| formula | space group | theory | result |
|---|---|---|---|
| Co3O4(100) grown on Ca3BiN(100) | - | ML-r2SCAN+rVV10 with HSE06 band edges | valence band offset (Co3O4 relative to Ca3BiN) -2.31 eV |
| Nb2Co2AlSb | I-42d | ML-r2SCAN | CBM effective mass 0.69 m₀ |